Formula, Method, Areal energy density of the interface [J m⁻²]
AlGaN2(0001) with a trimolybdenum silicide overlayer, ML-DFT-r2SCAN, 1.84